Estimates from a network trained on simulations.

Crystal & Space group & Functional & εs \\
\hline
LiIn(CO3)2 & No. 148 & ML-r²SCAN & 8.5 \\
LiEuP3O9 & No. 2 & ML-r²SCAN+U and PBEsol+U & 6.7 \\
CuSrVO4 & No. 63 & ML-r²SCAN & 13.9 \\
C8H20Br2MoO6 & No. 2 & ML-r²SCAN+rVV10 and HSE06 & 4.20 \\
Cu3NbTeSe2S & P1 & ML-r²SCAN & 8.1 \\
RbCeO(AsO4) & No. 15 & ML-r²SCANh & 12.3 \\
LaTe13P5Se4Cl2 & No. 15 & ML-r²SCAN+rVV10 and HSE06 & 13.9 \\
InHf2TaO8 & No. 71 & ML-PBE0 & 32.0 \\